# Surrogate-model predictions for known or invented materials

When a Nb$_{3}$Se$_{4}$(10$\bar{1}$0)/PaN(100) stack is calculated with ML-r2SCAN+rVV10 (remark: this method failed a lab check), the work of separation W$_{sep}$ is 1.76 J m-2.
When a NaCl(100)/KLuS$_{2}$(0001) stack is calculated with ML-r2SCAN+rVV10 (remark: this method failed a lab check), the work of separation W$_{sep}$ is 0.17 J m-2.
When Fm-3m Al(110) on Pnma Sb2Se3(100) is calculated with ML-r2SCAN+rVV10 (remark: this method failed a lab check), the work of separation W$_{sep}$ is 0.70 J m-2.
When a Hf$_{5}$Te$_{4}$(110)/MgO$_{2}$H$_{2}$(0001) stack is calculated with ML-r2SCAN+rVV10 (remark: this method failed a lab check), the work of separation W$_{sep}$ is 0.35 J m-2.
When a Nb$_{5}$Se$_{4}$(110)/PdSi(101) stack, coincidence cell 3 is calculated with ML-r2SCAN+rVV10 (remark: this method failed a lab check), the work of separation W$_{sep}$ is 1.41 J m-2.
We ran ML-r2SCAN+rVV10 on P6/mmm ScB2(0001) on Pm-3m BaSnO3(100) (remark: this method failed a lab check) and found that its work of separation W$_{sep}$ is 3.91 J m-2.
We ran ML-r2SCAN+rVV10 on a MgO(100)/BaCO$_{3}$(100) stack (remark: this method failed a lab check) and found that its work of separation W$_{sep}$ is 0.56 J m-2.
We ran ML-r2SCAN+rVV10 on a KCl(110)/Cu$_{3}$PSe$_{4}$(010) stack (remark: this method failed a lab check) and found that its work of separation W$_{sep}$ is 0.32 J m-2.
When a BiFeO$_{3}$(11$\bar{2}$0)/Au(100) stack is calculated with ML-r2SCAN+rVV10 (remark: this method failed a lab check), the work of separation W$_{sep}$ is 1.21 J m-2.
We ran ML-r2SCAN+rVV10 on a CuAl$_{2}$(110)/Hg$_{2}$GeSe$_{4}$(001) stack (remark: this method failed a lab check) and found that its work of separation W$_{sep}$ is 1.05 J m-2.
We ran ML-r2SCAN+rVV10 on a HfB$_{2}$(10$\bar{1}$1)/FeNi$_{3}$(110) stack (remark: this method failed a lab check) and found that its work of separation W$_{sep}$ is 4.13 J m-2.
When a Na(110)/AlGaN$_{2}$(010) [wurtzite (10-10)] stack, coincidence cell 2 is calculated with ML-r2SCAN+rVV10 (remark: this method failed a lab check), the work of separation W$_{sep}$ is 1.13 J m-2.
We ran ML-r2SCAN+rVV10 on a ZnSb$_{2}$O$_{6}$(101)/cubic BN(110) stack, coincidence cell 2 (remark: this method failed a lab check) and found that its work of separation W$_{sep}$ is 1.47 J m-2.
We ran ML-r2SCAN+rVV10 on P63mc GaN(11-20) on R-3 Y6WO12(01-12) (remark: this method failed a lab check) and found that its work of separation W$_{sep}$ is 1.46 J m-2.
We ran ML-r2SCAN+rVV10 on a Sb(0001)/FePt(001) stack (remark: this method failed a lab check) and found that its work of separation W$_{sep}$ is 2.11 J m-2.
When a XeIF$_{7}$(110)/NbRuP(100) [F$\bar{4}$3m] stack is calculated with ML-r2SCAN+rVV10 (remark: this method failed a lab check), the work of separation W$_{sep}$ is 3.54 J m-2.
We ran ML-r2SCAN+rVV10 on Pm-3m FeNi3(111) on Fm-3m BaF2(111) (remark: this method failed a lab check) and found that its work of separation W$_{sep}$ is 0.66 J m-2.
When a RbO(001)/Mg(0001) stack is calculated with ML-r2SCAN+rVV10 (remark: this method failed a lab check), the work of separation W$_{sep}$ is 0.26 J m-2.
We ran ML-r2SCAN+rVV10 on Fm-3m Cu(110) on Fm-3m CaO(100) (remark: this method failed a lab check) and found that its work of separation W$_{sep}$ is 1.07 J m-2.
When a GdSb(100)/TiAl$_{3}$(001) stack is calculated with ML-r2SCAN+rVV10 (remark: this method failed a lab check), the work of separation W$_{sep}$ is 1.90 J m-2.
We ran ML-r2SCAN+rVV10 on a NaF(100)/La$_{2}$O$_{2}$Te(102) stack (remark: this method failed a lab check) and found that its work of separation W$_{sep}$ is 0.49 J m-2.
When P4/nmm Ta2Se(001) on P2/c ScNbO4(010) is calculated with ML-r2SCAN+rVV10 (remark: this method failed a lab check), the work of separation W$_{sep}$ is 0.46 J m-2.
When a NaCl(100)/AgAuF$_{4}$(110) stack is calculated with ML-r2SCAN+rVV10 (remark: this method failed a lab check), the work of separation W$_{sep}$ is 0.42 J m-2.
We ran ML-r2SCAN+rVV10 on P4/mmm CoPt(001) on Fm-3m ErAs(100) (remark: this method failed a lab check) and found that its work of separation W$_{sep}$ is 2.53 J m-2.
We ran ML-r2SCAN+rVV10 on a HfGe$_{2}$(010)/WN(10$\bar{1}$0) stack (remark: this method failed a lab check) and found that its work of separation W$_{sep}$ is 2.29 J m-2.
We ran ML-r2SCAN+rVV10 on a PtCoO$_{2}$(01$\bar{1}$2)/Ca$_{3}$BiN(100) stack (remark: this method failed a lab check) and found that its work of separation W$_{sep}$ is 1.78 J m-2.
When P4132 Ta3Al2C(100) on R-3c InF3(0001) is calculated with ML-r2SCAN+rVV10 (remark: this method failed a lab check), the work of separation W$_{sep}$ is 2.65 J m-2.
We ran ML-r2SCAN+rVV10 on a CeO$_{2}$(110)/ThOTe(001) stack (remark: this method failed a lab check) and found that its work of separation W$_{sep}$ is 0.41 J m-2.
When a LiZn(111)/PbSe(100) stack is calculated with ML-r2SCAN+rVV10 (remark: this method failed a lab check), the work of separation W$_{sep}$ is 0.87 J m-2.
When a Mo$_{3}$B$_{2}$(100)/CaMg$_{2}$N$_{2}$(0001) stack is calculated with ML-r2SCAN+rVV10 (remark: this method failed a lab check), the work of separation W$_{sep}$ is 2.24 J m-2.
We ran ML-r2SCAN+rVV10 on a V$_{2}$AlC(0001)/MgSc$_{2}$S$_{4}$(100) stack (remark: this method failed a lab check) and found that its work of separation W$_{sep}$ is 2.35 J m-2.
We ran ML-r2SCAN+rVV10 on a Zn$_{2}$PN$_{3}$(100)/cubic CdS(100) stack (remark: this method failed a lab check) and found that its work of separation W$_{sep}$ is 0.98 J m-2.